film of cubic MgAu(100) on tetragonal CuInS$_{2}$(110)
functional: ML-r²SCAN+rVV10
remark: this method failed a lab check
interfacial work of separation: 1.34 J/m2

KPbB$_{5}$O$_{9}$ (P2$_{1}$/c, no. 14), $\mathrm{Pb_{K}}$ defect
functional: ML-r²SCAN with HSE06 band edges
remark: further charges may be stable
acceptor level (0/-) above E$_{v}$: 4.95 eV

lithium zinc phosphide(001) surface (Pnma, no. 62)
functional: ML-r²SCAN+U
IP: 3.87 eV

lead niobium barium oxide glass (Nb/(Pb+Nb+Ba) = 0.25, Ba/(Pb+Nb+Ba) = 0.08)
functional: ML-r²SCAN+rVV10
remark: a learned potential made the glass
E$_{form}$: -1.98 eV/atom

BiTaSi2O8 (I-4m2), at 300 K
functional: ML-r²SCAN
isotopically pure lattice thermal conductivity: 8.0 W/(m·K)

Nb5GaFe4C6 (P-1)
functional: ML-r²SCAN, quasi-harmonic to first order
r²SCAN orientation-averaged coefficient of linear thermal expansion at 300 K: 6.5 ppm/K

Rh$_{4}$SiP$_{3}$(101) surface (P2$_{1}$/m, no. 11)
functional: ML-RPBE
ΔE_CO* (RPBE): -0.96 eV

YFe2Co5B2 (Cmmm)
functional: ML-r²SCAN
predicted band gap E$_{g}$: 0.00 eV

Zn(0001) on rutile-type ZnF$_{2}$(100)
functional: ML-r²SCAN+rVV10
remark: this method failed a lab check
interfacial work of separation: 0.31 J/m2

Na2SrThS4 (P2/m)
functional: ML-r²SCAN
CBM effective mass: 0.80 m0

Zr$_{2}$S$_{3}$Te (Pca2$_{1}$, no. 29)
functional: ML-HSE
predicted band gap E$_{g}$: 0.81 eV

CaFeAlGe2 (I-4m2)
functional: ML-r²SCAN
G: 44.6 GPa

a-SiO$_{2}$/a-HfO$_{2}$ interface with Yb–Sc oxide interlayer (cation ratio 75:25)
functional: ML-r²SCAN
remark: a learned potential made the glass; this method failed a lab check; the HfO2 is largely crystalline
threshold voltage shift: -0.225 V

single-layer SnSe on a graphite electrode
functional: ML-r²SCAN+rVV10
rigid work of separation: 0.35 J/m2

La$_{4}$Ti$_{3}$Nb$_{2}$Ga$_{3}$Ir$_{8}$ (R$\bar{3}$m, no. 166)
functional: ML-r²SCAN
formation energy: -0.82 eV/atom

C$_{5}$H$_{3}$POS (P2, no. 3)
functional: ML-r²SCAN+rVV10
formation energy: -0.15 eV/atom

monolayer PtTe2 on In(101)
functional: ML-r²SCAN+rVV10
rigid work of separation: 0.57 J/m2

film of hexagonal AgCoO$_{2}$(0001) on hexagonal close-packed Lu(0001)
functional: ML-r²SCAN+rVV10
remark: this method failed a lab check
interfacial work of separation: 4.10 J/m2

Rb$_{2}$Sn$_{2}$S$_{5}$ (C2/c, no. 15)
functional: ML-r²SCAN+rVV10
predicted band gap E$_{g}$: 1.96 eV

SiYAlON glass (19.4 at.% Si, 11.9 at.% Y, 6 at.% Al, 57.1 at.% O and 5.6 at.% N)
functional: ML-HSE
remark: a learned potential made the glass
predicted energy gap including band tails: 5.02 eV

Zn$_{2}$SnSe$_{4}$ (I$\bar{4}$, no. 82), 300 K
functional: ML-r²SCAN+rVV10
isotopically pure lattice thermal conductivity: 6.5 W/(m·K)

β-Al0.25In0.25Ga1.5O3/β-AlIn0.25Ga0.75O3 on β-Al0.5In0.25Ga1.25O3(010)
functional: an ML model of a dielectric-dependent hybrid + spin-orbit coupling
remark: this method failed a lab check
VBO (β-Al$_{0.25}$In$_{0.25}$Ga$_{1.5}$O$_{3}$ relative to β-AlIn$_{0.25}$Ga$_{0.75}$O$_{3}$): 0.09 eV

Ba$_{4}$Sc$_{2}$Th$_{2}$O$_{11}$ (Ima2, no. 46)
functional: ML-r²SCAN
G: 54 GPa

Ni$_{4}$AlRh (P4/mmm, no. 123)
functional: ML-r²SCAN
G: 96 GPa